Ag5La2Sc5 [#47] by ML-DFT-r2SCAN -> imaginary dielectric function ε_2 (interband only) at 1.5 eV 18.1
PdRh2VZn2 [#129] by ML-DFT-r2SCAN -> imaginary dielectric function ε_2 (interband only) at 1.5 eV 39.3
Ba2GaSb2 [#36] by ML-r2SCAN+rVV10 -> imaginary dielectric function ε_2 (interband only) at 1.5 eV 6.9
Mn3P [#121] by ML-DFT-r2SCAN -> imaginary dielectric function ε_2 (interband only) at 1.5 eV 29.0
Ca2GaGe2 [#12] by ML-DFT-r2SCAN -> imaginary dielectric function ε_2 (interband only) at 1.5 eV 15.4
Ca2Au4NiBi3 [P-4m2] by ML-DFT-r2SCAN -> imaginary dielectric function ε_2 (interband only) at 1.5 eV 21.7
AlCrIrZn2 [#65] by ML-DFT-r2SCAN -> imaginary dielectric function ε_2 (interband only) at 1.5 eV 25.5
Au4PtS2Te6Th [#115] by ML-r2SCAN+rVV10 -> imaginary dielectric function ε_2 (interband only) at 1.5 eV 11.8
Au4Cu2Ge [#65] by ML-DFT-r2SCAN -> imaginary dielectric function ε_2 (interband only) at 1.5 eV 22.3
InIrMgPd [#216] by ML-DFT-r2SCAN -> imaginary dielectric function ε_2 (interband only) at 1.5 eV 16.9
Al2BaCo [#194] by ML-DFT-r2SCAN -> imaginary dielectric function ε_2 (interband only) at 1.5 eV 15.1
CaCu6Sn6 [#71] by ML-DFT-r2SCAN -> imaginary dielectric function ε_2 (interband only) at 1.5 eV 37.9
Ag6Al10Cu2Eu3Ga3 [#115] by ML-DFT-r2SCAN -> imaginary dielectric function ε_2 (interband only) at 1.5 eV 17.7
Ca10La2Sr3Zn10 [#63] by ML-DFT-r2SCAN -> imaginary dielectric function ε_2 (interband only) at 1.5 eV 16.1
ordered Ac2SbSe0.5S0.5 [#74] by ML-r2SCAN+rVV10 -> imaginary dielectric function ε_2 (interband only) at 1.5 eV 1.43
Ho4Mn5Nb15Ni16 [#12] by ML-DFT-r2SCAN -> imaginary dielectric function ε_2 (interband only) at 1.5 eV 34.0
Al3V2 [#43] by ML-DFT-r2SCAN -> imaginary dielectric function ε_2 (interband only) at 1.5 eV 23.6
La2NiSi [Amm2] by ML-DFT-r2SCAN -> imaginary dielectric function ε_2 (interband only) at 1.5 eV 24.1
GaLi2Zn3 [#166] by ML-DFT-r2SCAN -> imaginary dielectric function ε_2 (interband only) at 1.5 eV 31.1
CuF6InNi [#102] by ML-DFT-r2SCAN -> imaginary dielectric function ε_2 (interband only) at 1.5 eV 0.92
Cu2SbYZn [#119] by ML-DFT-r2SCAN -> imaginary dielectric function ε_2 (interband only) at 1.5 eV 23.0
CaN2Y2 [#127] by ML-r2SCAN+rVV10 -> imaginary dielectric function ε_2 (interband only) at 1.5 eV 7.1
Au6GaMg5 [#71] by ML-DFT-r2SCAN -> imaginary dielectric function ε_2 (interband only) at 1.5 eV 32.1
Ca4CoIr7Si8 [#2] by ML-DFT-r2SCAN -> imaginary dielectric function ε_2 (interband only) at 1.5 eV 22.7